Properties predicted by machine learning for possibly hypothetical materials.

Task: estimate the ML-r²SCAN+rVV10 result for melt-quenched amorphous B2O3-MgO-Al2O3 (molar ratio 35.8:54:10.2) (remark: a learned potential made the glass).
Answer: elastic modulus 84 GPa

Q: What does ML-r²SCAN+rVV10 give for amorphous Zn55Sb45 oxide (remark: a learned potential made the glass)?
A: The elastic modulus is 92 GPa.

Task: estimate the ML-r²SCAN+rVV10 result for amorphous Pt57La29Fe14 oxide (remark: a learned potential made the glass).
Answer: elastic modulus 75 GPa

Task: estimate the ML-r²SCAN+rVV10 result for melt-quenched amorphous SiO2-La2O3-HfO2-P2O5 (molar ratio 67.8:10.3:17.2:4.6) (remark: a learned potential made the glass).
Answer: elastic modulus 71 GPa

Q: What does ML-r²SCAN+rVV10 give for amorphous Si79Al17B4 oxynitride with 48% N (remark: a learned potential made the glass)?
A: The elastic modulus is 160 GPa.

Q: What does ML-r²SCAN+rVV10 give for melt-quenched amorphous B52Fe37H11 (2.816 g/cm3) (remark: a learned potential made the glass)?
A: The elastic modulus is 394 GPa.

Q: What does ML-r²SCAN+rVV10 give for melt-quenched amorphous HfO2-Al2O3-La2O3-TiO2 (molar ratio 54.4:18.4:17.7:9.5) (remark: a learned potential made the glass)?
A: The elastic modulus is 117 GPa.

Q: What does ML-r²SCAN+rVV10 give for melt-quenched amorphous Si0.48N0.2H0.32 (1.985 g/cm3) (remark: a learned potential made the glass)?
A: The elastic modulus is 72 GPa.

Q: What does ML-r²SCAN+rVV10 give for melt-quenched amorphous Hf38Te34Sb28 (remark: a learned potential made the glass)?
A: The elastic modulus is 50.0 GPa.

Q: What does ML-r²SCAN+rVV10 give for melt-quenched amorphous Te72Sb23Ge5 (remark: a learned potential made the glass)?
A: The elastic modulus is 21.0 GPa.

Task: estimate the ML-r²SCAN+rVV10 result for melt-quenched amorphous Si0.94Al0.06O0.36N1.07 (remark: a learned potential made the glass).
Answer: elastic modulus 217 GPa

Q: What does ML-r²SCAN+rVV10 give for melt-quenched amorphous Se62Ga26Ge12 (remark: a learned potential made the glass)?
A: The elastic modulus is 28.7 GPa.

Q: What does ML-r²SCAN+rVV10 give for melt-quenched amorphous TiO2-ZrO2-Lu2O3 (molar ratio 75.3:17.2:7.5) (remark: a learned potential made the glass)?
A: The elastic modulus is 126 GPa.

Task: estimate the ML-r²SCAN+rVV10 result for melt-quenched amorphous HfO2-Sc2O3-Ga2O3 (molar ratio 71.8:16:12.2) (remark: a learned potential made the glass).
Answer: elastic modulus 140 GPa

Task: estimate the ML-r²SCAN+rVV10 result for a-Hf63B37 (2.283 g/cm3) (remark: a learned potential made the glass).
Answer: elastic modulus 161 GPa

Q: What does ML-r²SCAN+rVV10 give for melt-quenched amorphous Si0.78B0.13Ca0.09O0.5N0.89 (remark: a learned potential made the glass)?
A: The elastic modulus is 158 GPa.

Task: estimate the ML-r²SCAN result for a-Nb60Mo22Ga10Zr8 (remark: a learned potential made the glass; the modulus is about 15% above a fully relaxed glass's).
Answer: elastic modulus 118 GPa

Task: estimate the ML-r²SCAN+rVV10 result for amorphous B6Se94 (remark: a learned potential made the glass).
Answer: elastic modulus 11.9 GPa

Q: What does ML-r²SCAN+rVV10 give for amorphous Ga7Se55As38 (remark: a learned potential made the glass)?
A: The elastic modulus is 17.8 GPa.

Q: What does ML-r²SCAN+rVV10 give for melt-quenched amorphous SnO2-Al2O3-ZnO-MgO (molar ratio 71:7.5:11.8:9.7) (remark: a learned potential made the glass)?
A: The elastic modulus is 131 GPa.

Q: What does ML-r²SCAN+rVV10 give for melt-quenched amorphous C54Ge46 (2.259 g/cm3) (remark: a learned potential made the glass)?
A: The elastic modulus is 155 GPa.

Q: What does ML-r²SCAN+rVV10 give for melt-quenched amorphous Al2O3-SiO2-TiO2 (25.8 mol% SiO2 and 12.9 mol% TiO2, balance Al2O3) (remark: a learned potential made the glass)?
A: The elastic modulus is 139 GPa.

Q: What does ML-r²SCAN+rVV10 give for melt-quenched amorphous Se56Bi35Si9 (remark: a learned potential made the glass)?
A: The elastic modulus is 21.0 GPa.

Q: What does ML-r²SCAN+rVV10 give for melt-quenched amorphous Si0.71B0.29O0.95N0.61 (remark: a learned potential made the glass)?
A: The elastic modulus is 108 GPa.

Q: What does ML-r²SCAN+rVV10 give for melt-quenched amorphous In0.5Zn0.31Sn0.19O1.44 (remark: a learned potential made the glass)?
A: The elastic modulus is 109 GPa.

Task: estimate the ML-r²SCAN+rVV10 result for amorphous Nb56Pb31Ti13 oxide (remark: a learned potential made the glass).
Answer: elastic modulus 54 GPa

Q: What does ML-r²SCAN+rVV10 give for melt-quenched amorphous Bi2O3-doped Ta2O5 (23 mol% Bi2O3) (remark: a learned potential made the glass)?
A: The elastic modulus is 80 GPa.

Q: What does ML-r²SCAN+rVV10 give for melt-quenched amorphous SnO2-SiO2-WO3 (molar ratio 57:38:5) (remark: a learned potential made the glass)?
A: The elastic modulus is 84 GPa.

Task: estimate the ML-r²SCAN+rVV10 result for melt-quenched amorphous Ge0.85Y0.06Zr0.05Al0.04O1.02N0.62 (remark: a learned potential made the glass).
Answer: elastic modulus 99 GPa

Q: What does ML-r²SCAN+rVV10 give for melt-quenched amorphous ZrO2-Ta2O5-TiO2 (molar ratio 46.1:21.2:32.7) (remark: a learned potential made the glass)?
A: The elastic modulus is 114 GPa.

Q: What does ML-r²SCAN give for a-Al54Mo38Hf8 (remark: a learned potential made the glass; the modulus is about 15% above a fully relaxed glass's)?
A: The elastic modulus is 152 GPa.

Task: estimate the ML-r²SCAN+rVV10 result for melt-quenched amorphous Lu0.58Zr0.27Al0.15O0.9N0.49 (remark: a learned potential made the glass).
Answer: elastic modulus 129 GPa